* La$_2$NiZn$_3$ in Fmmm: ML-r2SCAN meta-GGA permittivity at 633 nm (ε2) 13.4
* Nb$_2$Rh in I4/mmm: ML-r2SCAN meta-GGA permittivity at 633 nm (ε2) 35.0
* AgIr$_{35}$NbNi$_{14}$Y$_{14}$ in R3m: ML-r2SCAN meta-GGA permittivity at 633 nm (ε2) 31.8
* tetragonal Sc<sub>2</sub>CuRu in P4/mmm: ML-r2SCAN meta-GGA permittivity at 633 nm (ε2) 15.4